At the ML model of a dielectric-dependent hybrid + spin-orbit coupling level, a β-Al₀.₂₅In₀.₅Ga₁.₂₅O₃/β-AlₓIn₁₋ₓGaO₃ (x = 0.75) heterostructure, (010) orientation, at the in-plane lattice constant of β-Al₀.₇₅In₀.₂₅GaO₃ (remark: this method failed a lab check) shows a valence band offset E_v(β-Al₀.₂₅In₀.₅Ga₁.₂₅O₃) − E_v(β-Al₀.₇₅In₀.₂₅GaO₃) of 0.13 eV.
According to an ML model of a dielectric-dependent hybrid + spin-orbit coupling, a SrₓCa₁₋ₓSnO₃ (x = 0.5)/KTaₓNb₁₋ₓO₃ (x = 0.75) heterostructure, (001) orientation, at the in-plane lattice constant of KTaO₃ (remark: this method failed a lab check) has a valence band offset E_v(Sr₀.₅Ca₀.₅SnO₃) − E_v(KTa₀.₇₅Nb₀.₂₅O₃) of -0.55 eV.